Learned estimates of DFT results for possibly hypothetical materials

CaMgPd5Fe2 (P4/mmm); ML-r2SCAN; interband imaginary permittivity ε″ at 1.25 eV: 28
TaTi$_{7}$Mo$_{4}$C$_{8}$ (C2/m); ML-r2SCAN; interband imaginary permittivity ε″ at 1.25 eV: 28
Er$_{3}$Co$_{6}$SbRh$_{6}$ (P$\bar{1}$); ML-r2SCAN; interband imaginary permittivity ε″ at 1.25 eV: 38
ScCrFe$_{3}$B$_{10}$ (Immm); ML-r2SCAN; interband imaginary permittivity ε″ at 1.25 eV: 28
Ca$_{3}$NiGe$_{3}$ (C2/m); ML-r2SCAN; interband imaginary permittivity ε″ at 1.25 eV: 12
Sr$_{2}$CoN (R3m); ML-r2SCAN+rVV10; interband imaginary permittivity ε″ at 1.25 eV: 11
Rh4Zn2InSn (P4/mmm); ML-r2SCAN; interband imaginary permittivity ε″ at 1.25 eV: 24
Mg$_{2}$NbRh$_{5}$P$_{2}$ (Pmna); ML-r2SCAN; interband imaginary permittivity ε″ at 1.25 eV: 26
Pd$_{6}$TlS$_{2}$ (Fmmm); ML-r2SCAN; interband imaginary permittivity ε″ at 1.25 eV: 29
Ni$_{47}$Ge$_{16}$Si (I4/mmm); ML-r2SCAN; interband imaginary permittivity ε″ at 1.25 eV: 51
Tb$_{6}$CoBi$_{2}$ (P$\bar{6}$2m); ML-r2SCAN; interband imaginary permittivity ε″ at 1.25 eV: 22
MnAl$_{4}$In$_{2}$Ga$_{2}$Pd$_{3}$ (C2/m); ML-r2SCAN; interband imaginary permittivity ε″ at 1.25 eV: 41
Au$_{3}$As (R3m); ML-r2SCAN+rVV10; interband imaginary permittivity ε″ at 1.25 eV: 28
Mg$_{6}$U$_{2}$Co$_{21}$Re$_{4}$Ge$_{3}$ (I4/mmm); ML-r2SCAN; interband imaginary permittivity ε″ at 1.25 eV: 38
La2Pd6Mg (R-3m); ML-r2SCAN; interband imaginary permittivity ε″ at 1.25 eV: 20
Ti8PtZn3 (C2/m); ML-r2SCAN; interband imaginary permittivity ε″ at 1.25 eV: 34